Surrogate-model predictions

| crystal | space group | system | theory | remark | result |
|---|---|---|---|---|---|
| 2H-tungsten diselenide | P6_3/mmc | interstitial nitrogen adjacent to a gallium substitutional on tungsten (N_i–Ga_W) | ML-estimated HSE06 | shallow levels aren't counted | (-/2-) defect level above the top of the valence band 1.41 eV |
| InP | F-43m | Ru migration by the interstitial mechanism, zinc-blende, charge 0 | estimated HSE06 | - | migration barrier 0.95 eV |
| theta-alumina | - | tellurium substitutional on oxygen adjacent to a fluorine substitutional on oxygen (Te_O–F_O) | ML-estimated HSE06 | shallow levels aren't counted | (4+/3+) defect level below the bottom of the conduction band 6.53 eV |
| diamond cubic silicon | Fd-3m | interstitial cobalt adjacent to antimony on a lattice site (Co_i–Sb_Si) | ML-predicted HSE06 | shallow levels aren't counted | (+/0) defect level above the top of the valence band 0.98 eV |
| baddeleyite-type hafnium oxide | - | tungsten substitutional on hafnium adjacent to a tungsten substitutional on hafnium (W_Hf–W_Hf) | ML-estimated HSE06 | - | binding energy for W_Hf′ + W_Hf′ -> (W_Hf–W_Hf)′′ (positive = bound) 0.15 eV |
| 4H-silicon carbide | - | interstitial oxygen adjacent to a magnesium substitutional on carbon (O_i–Mg_C) | estimated HSE06 | shallow levels aren't counted | (-/2-) defect level above the top of the valence band 2.54 eV |
| lanthanum oxide | P-3m1 | diffusion of the As_O-V_O complex, hexagonal, +3 charge state | estimated r²SCAN | - | migration barrier 1.72 eV |
| TiO2 | P42/mnm | Co migration by the interstitial mechanism, rutile, charge +1 | ML-HSE06 | - | migration barrier 0.81 eV |
| diamond-cubic germanium | Fd-3m | interstitial vanadium adjacent to bismuth on a lattice site | surrogate HSE06 | - | binding energy for Bi_Ge• + vanadium_i× -> (Bi_Ge–vanadium_i)• (positive = bound) 0.23 eV |
| low quartz (silica) | - | interstitial vanadium adjacent to a germanium substitutional on silicon | surrogate HSE06 | - | binding energy for Ge_Si× + vanadium_i•• -> (Ge_Si–vanadium_i)•• (positive = bound) 0.09 eV |
| romarchite (tin monoxide) | - | yttrium substitutional on tin adjacent to an indium substitutional on tin (Y_Sn–In_Sn) | ML-predicted HSE06 | - | binding energy for E_F at the CBM (positive = bound) 0.24 eV |
| zinc-blende GaAs | F-43m | Br on As's site next to P on As's site | ML-estimated HSE06 | - | binding energy for neutral defects (positive = bound) 0.15 eV |
| zinc blende SiGe | - | interstitial potassium adjacent to interstitial chromium (K_i–Cr_i), ordered alloy structure | surrogate HSE06 | - | binding energy for Cr_i× + K_i• -> (Cr_i–K_i)• (positive = bound) 0.34 eV |
| monoclinic zirconia | P2_1/c | interstitial oxygen adjacent to a lanthanum substitutional on zirconium (O_i–La_Zr) | estimated HSE06 | shallow levels aren't counted | (-/3-) defect level above the top of the valence band 2.65 eV |
| wurtzite AlN | P63mc | Mg on Al's site next to interstitial Cl | estimated HSE06 | shallow levels aren't counted | (-/2-) defect level above the top of the valence band 3.81 eV |
| InGaZnO4 | P2/m | B on In's site next to La on In's site, an ordered alloy | estimated HSE06 | shallow levels aren't counted | (+/0) defect level above the top of the valence band 0.55 eV |
| gallium nitride | P6_3mc | chromium diffusing interstitially, wurtzite, +4 charge state | ML-HSE06 | - | migration barrier 1.95 eV |
| HZO | Pc | tantalum diffusing interstitially, ordered ferroelectric, +2 charge state | estimated r²SCAN | - | migration barrier 2.41 eV |
| wurtzite zinc oxide | P6_3mc | yttrium substitutional on zinc adjacent to a silver substitutional on zinc (Y_Zn–Ag_Zn) | surrogate HSE06 | - | binding energy for Ag_Zn′ + Y_Zn• -> (Ag_Zn–Y_Zn)× (positive = bound) 0.55 eV |
| zinc blende cadmium telluride | F-43m | germanium substitutional on cadmium adjacent to a bromine substitutional on tellurium (Ge_Cd–Br_Te) | ML-HSE06 | - | binding energy for Br_Te• + Ge_Cd•• -> (Br_Te–Ge_Cd)••• (positive = bound) -0.68 eV |
| cubic zinc telluride | - | interstitial potassium adjacent to a hafnium substitutional on zinc (K_i–Hf_Zn) | ML-HSE06 | shallow levels aren't counted | (3+/+) defect level above the top of the valence band 1.08 eV |
| zirconium silicate | I4_1/amd | sulfur diffusing interstitially, zircon-type, neutral | ML-predicted r²SCAN | - | migration barrier 0.52 eV |
| tantalum nitride | P-6m2 | diffusion of the C_Ta-V_Ta complex, WC-type | ML-predicted r²SCAN | - | migration barrier 3.73 eV |
| BN | F-43m | Y on B's site next to interstitial Ni | surrogate HSE06 | - | binding energy for E_F at the VBM (positive = bound) 0.51 eV |
| argutite (germanium dioxide) | - | yttrium substitutional on germanium adjacent to a carbon substitutional on oxygen (Y_Ge–C_O) | ML-predicted HSE06 | - | binding energy for C_O•• + Y_Ge′ -> (C_O–Y_Ge)• (positive = bound) 1.44 eV |
| beta-Ga2O3 | C2/m | F on O's site next to Te on O's site | ML-HSE06 | shallow levels aren't counted | (3+/+) defect level above the top of the valence band 1.27 eV |
| cubic diamond (carbon) | - | interstitial potassium adjacent to oxygen on a lattice site (K_i–O_C) | ML-predicted HSE06 | - | binding energy for O_C• + K_i• -> (O_C–K_i)•• (positive = bound) 0.15 eV |
| rock salt magnesium oxide | - | interstitial hydrogen adjacent to a strontium substitutional on magnesium (H_i–Sr_Mg) | estimated HSE06 | - | binding energy for E_F at the VBM (positive = bound) 0.01 eV |
| CuAu-I ordered GaInAs2 | P-4m2 | interstitial lithium adjacent to a carbon substitutional on gallium (Li_i–C_Ga), ordered alloy structure | ML-estimated HSE06 | - | binding energy for C_Ga• + Li_i• + 2 e⁻ -> (C_Ga–Li_i)× (positive = bound) -0.05 eV |
| cubic Sc2O3 | Ia-3 | Sr on Sc's site next to interstitial Li | estimated HSE06 | shallow levels aren't counted | (+/0) defect level above the top of the valence band 0.56 eV |
| sinoite (disilicon dinitride oxide) | - | oxygen vacancy adjacent to a manganese substitutional on silicon (V_O–Mn_Si) | surrogate HSE06 | - | binding energy for Mn_Si′ + V_O× -> (Mn_Si–V_O)′ (positive = bound) 1.36 eV |
| beta-silicon nitride | - | zirconium substitutional on silicon adjacent to a strontium substitutional on silicon (Zr_Si–Sr_Si) | ML-HSE06 | shallow levels aren't counted | (-/2-) defect level above the top of the valence band 2.2 eV |